Estimated by a model fitted to DFT

Calculations on the Fe_Ga-Na_Ga complex in GaN with ML-HSE06 hybrid DFT (remark: shallow levels aren't counted) yield a (-/0) acceptor level below the conduction band of 2.57 eV. With ML-HSE06 hybrid DFT, we obtain for the Cl_N-Li_i complex in AlN (remark: shallow levels aren't counted) a (-/0) acceptor level below the conduction band of 0.05 eV. With ML-predicted HSE06 hybrid DFT, we obtain for Si on O's site next to interstitial O in monoclinic HfO2 (space group P21/c) (remark: shallow levels aren't counted) a (4-/2-) transition level below the conduction band of 1.39 eV. Calculations on the F_i-O_i complex in beta-Ga2O3 with ML-HSE06 hybrid DFT (remark: shallow levels aren't counted) yield a (3-/-) transition level below the conduction band of 0.65 eV.